Estimated by a model fitted to DFT

θ-Al2O3, Cu_int(0)
functional: ML-r2SCAN
migration barrier: 0.09 eV